Surrogate-model predictions

Compound & Space group & Case & Method & Remark & Result \\
\hline
IGZO & P2/m, no. 10 & antimony–lithium complex (Sb_Ga–Li_Ga), ordered alloy & ML-predicted hybrid DFT (HSE06) & - & E_b (energy cost of separating the pair) for E_F at midgap 1.66 eV \\
wurtzite aluminum nitride & P63mc, no. 186 & molybdenum hopping between interstitial positions, 3+ charge state & ML-DFT (r2SCAN) & - & migration barrier 2.21 eV \\
monoclinic ZrO2 & P21/c & C on O's site next to interstitial Mn & estimated hybrid DFT (HSE06) & - & E_b (energy cost of separating the pair) for (C_O-Mn_i)^3- from C_O^2- + Mn_i^- 0.04 eV \\
monoclinic hafnium oxide & - & hydrogen–potassium complex (H_i–K_Hf) & estimated hybrid DFT (HSE06) & - & E_b (energy cost of separating the pair) for (K_Hf-H_i)^2- from K_Hf^3- + H_i^+ 1.24 eV \\
ordered Hf0.5Zr0.5O2 & Pc, no. 7 & zinc–lanthanum complex (Zn_Zr–La_Zr), ordered alloy & ML-estimated hybrid DFT (HSE06) & - & E_b (energy cost of separating the pair) for (La_Zr-Zn_Zr)^2+ from La_Zr^+ + Zn_Zr^+ 0.95 eV \\
CuAu-type In0.5Ga0.5As & - & vacancy–vacancy complex (v_In–v_Ga), ordered alloy & estimated hybrid DFT (HSE06) & - & E_b (energy cost of separating the pair) for (v_Ga-v_In)^- from v_Ga^- + v_In^0 1.14 eV \\
wurtzite zinc oxide & - & cobalt–copper complex (Co_i–Cu_Zn) & ML-hybrid DFT (HSE06) & shallow levels aren't counted & (+/0) level relative to the valence band maximum 1.93 eV \\
sinoite (disilicon dinitride oxide) & - & tungsten–oxygen complex (W_Si–O_N) & ML-estimated hybrid DFT (HSE06) & - & E_b (energy cost of separating the pair) for (O_N-W_Si)^- from O_N^- + W_Si^0 2.08 eV \\
rutile tin dioxide & - & lithium–germanium complex (Li_Sn–Ge_Sn) & ML-hybrid DFT (HSE06) & shallow levels aren't counted & (0/-) level relative to the valence band maximum 1.02 eV \\
alpha-beryllium oxide & - & vacancy–carbon complex (v_O–C_Be) & ML-hybrid DFT (HSE06) & - & E_b (energy cost of separating the pair) for neutral pair from neutral constituents 2.06 eV \\
Sc2O3 & Ia-3 & Cu migration by the interstitial mechanism, bixbyite, charge +1 & estimated hybrid DFT (HSE06) & - & migration barrier 0.85 eV \\
zincblende gallium phosphide & F-43m, no. 216 & sodium–iron complex (Na_Ga–Fe_Ga) & ML-estimated hybrid DFT (HSE06) & shallow levels aren't counted & (0/-) level relative to the valence band maximum 0.31 eV \\
bixbyite indium oxide & Ia-3, no. 206 & cobalt hopping between interstitial positions, 1+ charge state & estimated DFT (r2SCAN) & - & migration barrier 0.87 eV \\
zincblende zinc selenide & F-43m, no. 216 & chlorine–niobium complex (Cl_i–Nb_Zn) & surrogate hybrid DFT (HSE06) & - & E_b (energy cost of separating the pair) for E_F at the CBM 0.22 eV \\
zincblende zinc telluride & F-43m, no. 216 & zinc-vacancy-assisted migration of zinc-site germanium, 2- charge state & ML-predicted hybrid DFT (HSE06) & - & migration barrier 1.64 eV \\
alpha-SnO & P4/nmm & K on Sn's site next to Si on Sn's site & ML-predicted hybrid DFT (HSE06) & - & E_b (energy cost of separating the pair) for (K_Sn-Si_Sn)^0 from K_Sn^- + Si_Sn^0 + h⁺ 0.43 eV \\